Estimated by a model fitted to DFT

With estimated r2SCAN+rVV10, we obtain for P63/mmc Ti2GaN(10-11) on I4/mcm Hf2Si(001) an interfacial work of separation of 3.2 J m-2.
With estimated r2SCAN+rVV10, we obtain for P63mc MoN(10-11) on P-6m2 WC(11-20) an interfacial work of separation of 4.6 J m-2.
With estimated r2SCAN+rVV10, we obtain for an orthorhombic Cu$_{3}$Ge (001)/hexagonal CdS (10-10) junction (remark: this method failed a lab check: work of separation) an interfacial work of separation of 1.1 J m-2.
Calculations on a rhombohedral BaSiF$_{6}$ (10-10)/rhombohedral SrZrN$_{2}$ (10-14) junction with estimated r2SCAN+rVV10 yield an interfacial work of separation of 0.5 J m-2.